ML estimates for materials that may not exist.

When orthorhombic SrCl2 [No. 58] is calculated with ML-r2SCAN+rVV10, the Young's modulus is 27.5 GPa.
We ran ML-r2SCAN on monoclinic Fe2Tc [No. 14] and found that its Young's modulus is 225 GPa.
When La2Mg2Sb3 [R-3m] is calculated with ML-r2SCAN+rVV10, the Young's modulus is 72 GPa.
When spinel MgTm2Se4 is calculated with ML-r2SCAN, the Young's modulus is 59 GPa.